Rough figures, taken from calculations and perturbed at random

{"compound": "α-quartz GeO2", "system": "interstitial bromine diffusion, 1+ charge state", "method": "approximate r2SCAN meta-GGA", "migration barrier Em in the [0 0 1] direction [eV]": 1.06}